Estimates, from a fitted model

# ML-estimated smallest direct gap [eV]; ML-estimated Debye temperature Θ_D [kelvin]; ML-estimated band gap [eV]; ML-estimated atomic volume [Å^3]
Se3Sr is 1.6, 215, 1.6, 26.2
As4Ca3GaNa3 [P6_3mc] is 1.4, 287, 1.4, 25.1
CuBiS2O8 is 2.7, 330, 2.5, 12.83
NiP3Si3 is 1.3, 558, 1.1, 16.63
MgHg3C6S6N6Br2 is 3.7, 156, 3.4, 21.6
CaCr0.96Te0.04O3 is 1.4, 632, 0.9, 10.58
Cl4Sn is 5.0, 135, 4.6, 31.7
Li2S3Zr is 2.7, 364, 2.6, 17.88
Eu3Ge2Li2Se8 [I-43d] is 1.7, 205, 2.0, 25.6
AgBiBr6Rb2 is 2.6, 139, 2.1, 35.2
Sb3.79O2.36Se0.64 is 1.2, 232, 1.2, 20.4
HfMgN2 [P4/nmm] is 2.6, 570, 2.6, 11.12
BiBr2FeITe is 1.1, 124, 1.2, 32.4
S5Tm2Zr is 1.8, 314, 1.5, 19.78
Ge3P3Pt [Cm] is 1.3, 405, 1.0, 18.06
B4Co3Fe4Mo3O22 is 2.0, 423, 1.8, 10.85
BaTe0.95Se0.05 is 2.8, 173, 3.2, 41.7
Sn2SbS1.9Te0.1I3 is 1.5, 145, 1.5, 33.1
BaO4Zn3 is 3.7, 370, 3.5, 13.97
Nd0.98La0.02GaO3 [Pnma] is 6.2, 514, 4.7, 11.55
GaN3W is 3.0, 365, 2.3, 13.15
As8Se1.215S6.885 is 2.2, 177, 2.1, 25.0
Sc0.32Ga1.68O3 is 5.3, 549, 5.0, 10.97
MoCuO2 is 2.2, 370, 2.0, 11.83
Ge3Hg3SnTe13Tl6 is 0.60, 121, 0.52, 31.1
Rb2TeO6 is 4.2, 212, 3.5, 17.52
Sn0.27Ge0.73S is 1.4, 248, 1.4, 21.8
Ag2I5Sc is 2.2, 114, 2.3, 34.5
Rb2CdI4 is 3.7, 98.5, 3.6, 45.6
YSi3P3 is 1.2, 449, 0.9, 19.70
O7Os2Zn2 is 0.26, 476, 0.17, 10.94
Li2.9Ni0.1C is 1.7, 571, 1.5, 12.22